Estimates for ideal, clean interfaces

When P-4m2 AlInP2(112) [zincblende (110)] on P63/mmc InGaO3(0001) is calculated with ML-estimated r2SCAN+rVV10, the work per unit area to separate the interface into two free surfaces is 1.76 J/m^2.
When the trigonal HfTe₂(0001)/hexagonal TiB₂(0001) interface is calculated with ML-estimated r2SCAN+rVV10, the work per unit area to separate the interface into two free surfaces is 1.98 J/m^2.
When the cubic LaPd₃(111)/monoclinic ZrTe₃(001) interface is calculated with ML-estimated r2SCAN+rVV10, the work per unit area to separate the interface into two free surfaces is 1.35 J/m^2.
When a Tl(0001)/Y₂Si₂O₇(110) (thortveitite type) stack is calculated with ML-estimated r2SCAN+rVV10 (remark: this method failed a lab check: a work of adhesion's change between two substrates), the reversible work per unit area to separate the interface into two free surfaces is 0.5 J/m^2.
When a Sr(001)/PdSi(011) (MnP type) stack is calculated with ML-estimated r2SCAN+rVV10 (remark: this method has passed no lab check, and failed one on pairs that react), the reversible work per unit area to separate the interface into two free surfaces is 2.12 J/m^2.
When Imm2 Cu2GeTe3(010) on I4/m Ti5Te4(100) is calculated with ML-estimated r2SCAN+rVV10, the work per unit area to separate the interface into two free surfaces is 0.44 J/m^2.
We ran ML-estimated r2SCAN+rVV10 on P-6m2 WC(10-11) on Pm-3m ScAl3(111) and found that its work per unit area to separate the interface into two free surfaces is 3.62 J/m^2.
When Pmc21 AlGaN2(100) [wurtzite (11-20)] on P21/m HfS3(001) is calculated with ML-estimated r2SCAN+rVV10, the work per unit area to separate the interface into two free surfaces is 0.32 J/m^2.
We ran ML-estimated r2SCAN+rVV10 on the monoclinic CuAl(10-1)/rhombohedral KTbS₂(10-11) interface (remark: this method failed a lab check: work of separation) and found that its work per unit area to separate the interface into two free surfaces is 0.94 J/m^2.
When the hexagonal TaB₂(0001)/B2 PrCd(111) interface is calculated with ML-estimated r2SCAN+rVV10, the work per unit area to separate the interface into two free surfaces is 3.24 J/m^2.
When the Cu3Au-type NbIr₃(111)/monoclinic MoO₂(10-1) interface is calculated with ML-estimated r2SCAN+rVV10, the work per unit area to separate the interface into two free surfaces is 2.68 J/m^2.
We ran ML-estimated r2SCAN+rVV10 on Fm-3m Ag(111) on P-3c1 Mg4Nb2O9(0001) (remark: this method failed a lab check: work of separation) and found that its work per unit area to separate the interface into two free surfaces is 0.8 J/m^2.
When the cubic PrH₂(111)/orthorhombic Ag₃PS₄(010) interface is calculated with ML-estimated r2SCAN+rVV10 (remark: this method failed a lab check: work of separation), the work per unit area to separate the interface into two free surfaces is 1.39 J/m^2.
We ran ML-estimated r2SCAN+rVV10 on the tetragonal MgF₂(110)/cubic ScNiBi(110) interface and found that its work per unit area to separate the interface into two free surfaces is 1.07 J/m^2.
We ran ML-estimated r2SCAN+rVV10 on the zinc-blende BN(100)/PuBr3-type DyCl₃(001) interface and found that its work per unit area to separate the interface into two free surfaces is 0.71 J/m^2.
We ran ML-estimated r2SCAN+rVV10 on the bcc Cr(100)/hexagonal LaSeF(10-10) interface (remark: this method failed a lab check: work of separation) and found that its work per unit area to separate the interface into two free surfaces is 0.5 J/m^2.
We ran ML-estimated r2SCAN+rVV10 on the orthorhombic PtGe₂(110)/oP₁₀-CrB₄(100) interface and found that its work per unit area to separate the interface into two free surfaces is 3.3 J/m^2.
When a Cu₃Au(111)/HfN(110) (rock salt type) stack is calculated with ML-estimated r2SCAN+rVV10 (remark: this method has passed no lab check, and failed one on pairs that react), the reversible work per unit area to separate the interface into two free surfaces is 3.07 J/m^2.
We ran ML-estimated r2SCAN+rVV10 on P4/mmm MnPd(110) on P21/m HfSe3(001) (remark: this method failed a lab check: work of separation) and found that its work per unit area to separate the interface into two free surfaces is 1.35 J/m^2.
When the orthorhombic ScAlN₂(010) [wurtzite (10-10)]/cubic ZnSe(110) interface is calculated with ML-estimated r2SCAN+rVV10, the work per unit area to separate the interface into two free surfaces is 1.02 J/m^2.
We ran ML-estimated r2SCAN+rVV10 on the cubic ZnSe₂(100)/tetragonal Rb₂CaH₄(001) interface and found that its work per unit area to separate the interface into two free surfaces is 0.3 J/m^2.
We ran ML-estimated r2SCAN+rVV10 on the cubic TiW(110) [bcc (110)]/cubic Sc₃InN(110) interface and found that its work per unit area to separate the interface into two free surfaces is 2.63 J/m^2.
We ran ML-estimated r2SCAN+rVV10 on the hexagonal Pt₂B(10-10)/orthorhombic LaYO₃(001) interface (remark: this method failed a lab check: work of separation) and found that its work per unit area to separate the interface into two free surfaces is 2 J/m^2.
When the orthorhombic Bi₂TeO₅(100)/cubic NaCl(100) interface is calculated with ML-estimated r2SCAN+rVV10, the work per unit area to separate the interface into two free surfaces is 0.37 J/m^2.